Estimated by a model fitted to DFT

When Sr_Zn with a neighbouring V_Zn [-2] in ZnTe (F-43m) (zinc-blende) is calculated with ML-predicted HSE06, the long-range migration barrier is 1.67 eV.
When the Ga_Mo substitutional defect in the first coordination shell of Lu on the Mo sublattice in molybdenite (MoS2) (P63/mmc) is calculated with surrogate HSE06, the complex binding energy for total charge -1 is 0.39 eV.
We ran ML-r2SCAN on vacancy-mediated Lu_In (V_In partner), q = -3 in In2O3 (bixbyite) and found that its activation energy for migration is 2.53 eV.
When the nearest-neighbour configuration of Cd substituting for W and Ti occupying one W site in 2H-WSe2 (P63/mmc) is calculated with estimated HSE06, the equilibrium binding energy at the conduction band's bottom is -1.47 eV.
We ran ML-predicted HSE06 on Ti at a site normally held by Ga directly beside an extra Ga atom between lattice sites in crystalline InGaZnO4, with Ga and Zn ordered in rows (remark: shallow levels aren't counted) and found that its E(+4/+2) − E_VBM is 2.16 eV.
We ran ML-HSE06 on a nearest-neighbor pair of scandium replacing a silicon atom and bismuth replacing a silicon atom in 4H-SiC (remark: shallow levels aren't counted) and found that its ε(0/-2) above the valence band maximum is 2.77 eV.
When one Mn atom in an interstitial position and an interstitial Cr atom side by side in cubic diamond (C) is calculated with ML-HSE06, the pair binding energy (Cr_i(-1) + Mn_i(0) → Cr_i–Mn_i(-1)) is 3.27 eV.
When the Ag_Si-V_Si complex in diamond cubic Si is calculated with estimated HSE06, the stabilization energy of the pair in Ag_Si(+1) + v_Si(0) → Ag_Si–v_Si(+1) is 3.01 eV.
We ran ML-HSE06 on vacancy-mediated C diffusion in AlN (P63mc) (wurtzite, on Al's site, paired with a vacancy of Al, charge -2) and found that its long-range migration barrier is 2.97 eV.
We ran surrogate HSE06 on the Zn-on-Ge substitution in the first coordination shell of one Ga atom in place of a host Ge atom in germanium and found that its pair binding energy at total charge -3 is -0.88 eV.
We ran ML-HSE06 on the interstitial Mn atom, q = +3 in Sc2O3 (Ia-3) (bixbyite) and found that its rate-limiting migration barrier is 1.4 eV.
We ran ML-estimated HSE06 on a nearest-neighbor pair of interstitial O and a Na_i interstitial in monoclinic HfO2 and found that its binding energy of the pair in charge state +1 is 0.27 eV.
When Y on Si's site next to a vacancy of O in alpha-quartz SiO2 is calculated with ML-HSE06, the binding energy (positive if they attract) (Y_Si(-1) + v_O(+2) → Y_Si–v_O(+1)) is 4.91 eV.
When the first-neighbour pair formed by a vacancy left by a missing O atom and a single Cu interstitial in hexagonal La2O3 (P-3m1) is calculated with ML-estimated HSE06, the binding energy of the +3 complex is 0.13 eV.
When the first-neighbour pair formed by one Na atom in an interstitial position and the As_O substitutional defect in fluorite CeO2 is calculated with ML-estimated HSE06, the charge-conserving binding energy for As_O(-1) + Na_i(+1) → As_O–Na_i(0) is 0.44 eV.
When Sc migration by the interstitial mechanism in Al2O3 (C2/m) (θ-phase, charge +3) is calculated with estimated r2SCAN, the activation energy for migration is 1.14 eV.
We ran ML-predicted HSE06 on a Si atom occupying an O site beside substitutional Nb on the Zr sublattice in monoclinic ZrO2 (P21/c) (remark: shallow levels aren't counted) and found that its transition level above valence band (+3/+1) is 2.7 eV.
When Se hopping via vacancies in BeO (P63mc) (wurtzite, on O's site, paired with a vacancy of O, charge +2) is calculated with ML-estimated HSE06, the migration barrier is 3.41 eV.
We ran estimated DFT-HSE06 on diffusion of interstitial vanadium in rhombohedral AlLaO<sub>3</sub> (doubly positive) and found that its migration barrier is 2.1 eV.
When Mn atom at an interstitial site [0] in InP (zinc-blende) is calculated with ML-predicted r2SCAN, the migration energy is 0.65 eV.
We ran estimated HSE06 on the nearest-neighbour configuration of one H atom in an interstitial position and P occupying one Ga site in beta-Ga2O3 (C2/m) (remark: shallow levels aren't counted) and found that its +3/+1 level below the conduction band minimum is 1.14 eV.
We ran ML-HSE06 on O at a site normally held by Mg and Sc at a site normally held by Mg on neighbouring sites in rock-salt MgO (remark: shallow levels aren't counted) and found that its transition level for -1/-2 relative to the VBM is 5.6 eV.
When the Ga_Ge-S_O complex in rutile GeO2 is calculated with ML-HSE06 (remark: shallow levels aren't counted), the +3/+1 level relative to the VBM is 1.02 eV.
When migration of interstitial lanthanum in ZrSiO4 (I41/amd) (zircon-type, charge +3) is calculated with ML-r2SCAN, the migration barrier is 1.34 eV.
We ran estimated r2SCAN on Ru atom at an interstitial site [0] in cuprite Cu2O and found that its migration barrier is 1.08 eV.
When the N_i defect as a nearest neighbour of substitutional Li on the Ga site in wurtzite GaN is calculated with ML-estimated HSE06 (remark: shallow levels aren't counted), the CBM-referenced depth of ε(0/-1) is 1.62 eV.
We ran estimated HSE06 on the Na-on-Zn substitution directly beside an extra Cl atom between lattice sites in zinc-blende ZnSe (F-43m) and found that its binding energy for all-neutral constituents is 1.5 eV.
When Sb_i^+1 in Si3N4 (β-phase) is calculated with surrogate HSE06, the hopping barrier for long-range diffusion is 0.1 eV.
When the Ta_B-N_i complex in h-BN is calculated with ML-predicted HSE06 (remark: shallow levels aren't counted), the ε(-1/-2) − E_V is 4.93 eV.
When substitutional F on the As site immediately neighbouring the La_Ga substitutional defect in zinc-blende GaAs (F-43m) is calculated with ML-predicted HSE06, the binding energy (positive if they attract) (F_As(+2) + La_Ga(0) → F_As–La_Ga(+2)) is 1.05 eV.
When Ca migration by the vacancy mechanism in TiSi2 (Fddd) (C54, on Ti's site, paired with a vacancy of Ti) is calculated with surrogate r2SCAN, the diffusion barrier is 3.81 eV.
When a Li_Hf substitution paired with a vacant zirconium site in HfZrO4 (Pc) (an ordered alloy) is calculated with estimated HSE06, the binding energy at E_F = the conduction band's bottom is -1.28 eV.